Estimates, from a fitted model

Columns: ML-estimated Debye temperature [K]; ML-estimated melting point [K]
PbIn3, 102 440
Pt₃Ba₂Ge₅, 259 1500
Sn₄Eu, 181 880
CrYGe₃, 287 1300
Ag₂NiGeSe₄, 177 910
ReTaGe [P6̄2m], 294 2200
SnCu₂SrSe₂S₂, 245 1100
GdTa2Al2Pt2, 269 2000
LaSbNiO, 249 1600
Sr6Dy4Zr3Te2O16, 360 2300
Pd0.16Rh0.84 [Fm-3m], 446 2000
Sn₉Ni₂Ba, 216 890
SrSi₄ [Cmcm], 425 1200
La₈Sb₇Si, 228 2100
Co₂Fe₄Sc₄Hf₄Si₁₁, 464 1800
Sb₆Te₂O₁₉, 382 1300